# A fitted model's guesses for known or invented materials (not first-principles results)

Calculations on the (010) face of ScCo (space group Cmcm) with ML-r2SCAN+rVV10 yield a surface energy per unit area of 1.30 J/m^2. With ML-r2SCAN+rVV10 with HSE06 band edges, we obtain for P21/m Bi2In4S9(001) on Cmcm CaPtO3(011) a valence band discontinuity ΔE<sub>v</sub> (positive if higher in Bi<sub>2</sub>In<sub>4</sub>S<sub>9</sub>) of 0.15 eV. Calculations on Tl<sub>2</sub>Nb<sub>4</sub>O<sub>11</sub> (space group P-4) with ML-DFT (r2SCAN) yield an ε(0) of 64.2. Calculations on ordered K<sub>0.5</sub>Na<sub>0.5</sub>GaTi<sub>2</sub>O<sub>6</sub> (space group P2<sub>1</sub>/m) with ML-r2SCAN+rVV10 yield a shear modulus of 38.1 GPa. Calculations on the β-Al<sub>0.25</sub>In<sub>0.25</sub>Ga<sub>1.5</sub>O<sub>3</sub>–β-Al<sub>1.25</sub>In<sub>0.5</sub>Ga<sub>0.25</sub>O<sub>3</sub> heterointerface on a (010) β-Al<sub>0.75</sub>In<sub>0.5</sub>Ga<sub>0.75</sub>O<sub>3</sub> substrate with an ML model of a dielectric-dependent hybrid+SOC (remark: this method failed a lab check) yield a conduction band discontinuity ΔE<sub>c</sub> (positive if higher in β-Al<sub>1.25</sub>In<sub>0.5</sub>Ga<sub>0.25</sub>O<sub>3</sub>) of 0.43 eV. With ML-DFT (r2SCAN), we obtain for Ce<sub>3</sub>CuSnS<sub>7</sub> (space group P6<sub>3</sub>) an electron effective mass of 15.7 mₑ. With ML-HSE06+D3, we obtain for PbGe<sub>3</sub>S<sub>4</sub> (space group P4/mbm) a formation energy of -0.32 eV atom⁻¹. Calculations on R-3m PtCoO2(0001) on Pnma SrV2O6(001) with ML-r2SCAN+rVV10 with HSE06 band edges (remark: this method failed a lab check) yield a barrier height Φ<sub>Bn</sub> of 0.86 eV. Calculations on PtAu<sub>4</sub>Ga (space group Imma) with ML-hybrid DFT (HSE06) yield an estimated bandgap of 0.00 eV. With ML-r2SCAN+rVV10, we obtain for monolayer GeS on Ni(111) an energy per unit area to separate the interface into unrelaxed slabs of 2.14 J/m^2. Calculations on ordered CaSn<sub>1.5</sub>Ge<sub>6.5</sub>Te<sub>14</sub>Pb<sub>5</sub> (space group Pm) with ML-r2SCAN+rVV10 yield a formation energy of -0.32 eV atom⁻¹. Calculations on the BiScO<sub>3</sub>–AgTaO<sub>3</sub> heterointerface on a (001) KTa<sub>0.25</sub>Nb<sub>0.75</sub>O<sub>3</sub> substrate with an ML model of a dielectric-dependent hybrid+SOC (remark: this method failed a lab check) yield a valence band discontinuity ΔE<sub>v</sub> (positive if higher in BiScO<sub>3</sub>) of 0.18 eV. Calculations on AgAl<sub>9</sub>Sb<sub>4</sub>Se<sub>8</sub> (space group C2) with ML-hybrid DFT (HSE06) yield an estimated bandgap of 1.94 eV. Calculations on AgMgGe<sub>22</sub>O<sub>46</sub> (space group P2/m) (at T = 300 K) with ML-DFT (r2SCAN) yield a k<sub>L</sub> (no isotope scattering) of 13.2 W/(m K). With ML-hybrid DFT (HSE06), we obtain for ZnF<sub>2</sub> (space group P4<sub>2</sub>/mnm) an estimated bandgap of 6.16 eV. Calculations on Ge(111) with a Ti<sub>3</sub>Sb overlayer with ML-r2SCAN with HSE06 band edges (remark: this method failed a lab check) yield a barrier height Φ<sub>Bn</sub> of 0.49 eV. Calculations on the (010) face of Zn<sub>2</sub>Te<sub>6</sub>Pb<sub>3</sub>C (space group Pbam) with ML-DFT (r2SCAN) yield a surface energy per unit area of 0.16 J/m^2. With ML-r2SCAN with HSE06 band edges, we obtain for interstitial O in Mg3TeO6 (space group R-3) (in the growth that favours it most) (remark: further charges may be stable) a defect formation energy with E<sub>F</sub> halfway between the VBM and CBM of 3.37 eV. With ML-DFT (r2SCAN), we obtain for Y₂IrRuPt₅Rh₅ (space group P4/mmm) a B<sub>0</sub> of 225 GPa. With ML-hybrid DFT (HSE06), we obtain for a-SiLaSrO<sub>x</sub>N<sub>y</sub> (Si:La:Sr = 69:20:11, O:N = 80:20) (remark: a learned potential made the glass) an estimated bandgap with tail states of 4.62 eV. Calculations on Ti<sub>6</sub>Fe<sub>2</sub>Sr (space group Immm) with ML-DFT (PBEsol) yield a B<sub>0</sub> of 96 GPa. With ML-r2SCAN with HSE06 band edges, we obtain for a Li dopant on a Mg site in ordered Mg<sub>0.125</sub>Cd<sub>0.875</sub>O (space group P3m1) (remark: further charges may be stable) an acceptor ionization energy (0/−) of 0.34 eV. Calculations on C6H6W4O4 (space group Cc) with ML-r2SCAN+rVV10 yield a formation energy of -0.58 eV atom⁻¹. With ML-HSE06+SOC, we obtain for the Ga<sub>0.25</sub>In<sub>0.75</sub>As–Ga<sub>0.6875</sub>In<sub>0.3125</sub>Sb heterointerface on a (001) In<sub>0.125</sub>Al<sub>0.875</sub>Sb substrate (remark: this method failed a lab check) a valence band discontinuity ΔE<sub>v</sub> (positive if higher in In<sub>0.75</sub>Ga<sub>0.25</sub>As) of -0.41 eV.